crystal, space group, method, states at Fermi level [per eV per atom]
Cu2 Zr5, "C2/c, no. 15", ML-r2SCAN, 0.81